Estimated by a model fitted to DFT

1. BN in F-43m, no. 216, Ge–Li defect pair (Ge(B)–Li(B)): ML-HSE06 binding energy (positive if they attract) (Ge_B(+1) + Li_B(-1) → Ge_B–Li_B(0)) 1 eV